Predictions of a model fitted to DFT for known or invented materials (not simulated directly).

ML-r²SCAN gives Nb$_3$CN$_4$ [P4$_2$/n] an energy of formation of -0.79 eV per atom.